Machine-learning estimates for possibly hypothetical materials

ML-HSE06 run on CdHfF6 (space group R-3), (01-12) facet, from the bulk band edges finished: ionization energy = 11.52 eV
ML-HSE06 run on BaLa2MgO5 (space group I4/mcm), (211) surface, from the bulk band edges finished: ionization energy = 5.12 eV
ML-HSE06 run on FrF (francium fluoride) (space group Fm-3m), (211) facet, from the bulk band edges finished: ionization energy = 6.24 eV
ML-r²SCAN run on Bi2Te2S (space group R-3m), (01-12) surface, from the bulk band edges finished: ionization energy = 5.04 eV